# Machine-learning estimates for known or invented materials

With ML-r²SCAN, we obtain for barium hexafluoroarsenate (Ba(AsF₆)₂) in I4̄2d an electron effective mass of 0.94 m0. With ML-HSE06, we obtain for H3AlGeO4(CO3) in P21/m a formation energy of -1.69 eV/atom. Calculations on NaTl₂GaSnBi₂Se₈ in I4̄ with ML-r2SCAN+rVV10 yield an incompressibility of 27.7 GPa. With ML-r2SCAN+rVV10, we obtain for amorphous Ge₇Te₇₀S₂₃ (remark: a learned potential made the glass) a formation energy per atom (E_form) of 0.06 eV/atom. Calculations on FeTeO4 in P21/c with ML-r2SCAN+U yield a shear modulus of elasticity of 78 GPa. Calculations on LuMn₄Ga₅Co₁₃Os in R3m with ML-r²SCAN yield an incompressibility of 181 GPa. With ML-r²SCAN, we obtain for V(O)⁰ in Y₆IrO₁₂ in R3̄ (O-rich) an energy of formation of 2.84 eV. With ML-r²SCAN, we obtain for Ti₄Re₂BC₃Se in I4̄m2 a shear modulus of elasticity of 134 GPa. With ML-r2SCAN+rVV10 with HSE06 band edges, we obtain for monolayer GeS on Ti2CCl2 (remark: this method failed a lab check) a Schottky barrier to the conduction band of 1.59 eV. Calculations on K₆Mo₂O₇ClBr₃ in P3m1 with ML-HSE06 yield a high-frequency relative permittivity of 2.49. Calculations on Fm-3m ZrO2(111) on I4/mmm Ba2ZnN2(001) with ML-r2SCAN+rVV10 with HSE06 band edges yield an Ev(film) - Ev(substrate) of -4.45 eV. With ML-HSE06 with spin–orbit coupling, we obtain for GaAs0.3125Sb0.6875/InAs0.3125P0.6875 on In0.25Ga0.75As(001) (remark: this method failed a lab check) an Ev(first layer) - Ev(second layer) of 0.85 eV. With an ML model of a dielectric-dependent hybrid with spin–orbit coupling, we obtain for LaLuO3/La0.5Y0.5ScO3 on BaHf0.5Ti0.5O3(001) (remark: this method failed a lab check) an Ev(first layer) - Ev(second layer) of 0.32 eV. Calculations on Zn2TeSe in Cm with ML-HSEsol yield a predicted E_gap of 2.04 eV. Calculations on the (012) face of La₆Ir₃Te in P2₁/m with ML-r2SCAN+rVV10 yield a surface formation energy of 0.80 J m⁻². Calculations on MnRh₅Pd₂ in I4/mmm with ML-r²SCAN yield a predicted E_gap of 0.00 eV.